Estimates for ideal, clean interfaces

We ran ML-estimated r2SCAN+rVV10 on Fm3̄m Rh₂P(111) deposited on P6₃/mcm Sc₅Si₃(0001) and found that its work of separation is 3.28 J/m². When Im3̄m Li(110) deposited on P6₃mc AlN(101̄0) is calculated with ML-estimated r2SCAN+rVV10 (remark: this method failed a lab check: work of separation), the work of separation is 1.57 J/m². When P4₂/nmc HfO₂(100) deposited on Fm3̄m SnTe(110) is calculated with ML-estimated r2SCAN+rVV10, the work of separation is 0.75 J/m². We ran ML-estimated r2SCAN+rVV10 on R-3m PdCoO2(0001) on Pbcm TlF(100) (remark: this method failed a lab check: work of separation) and found that its work of separation is 1.55 J/m².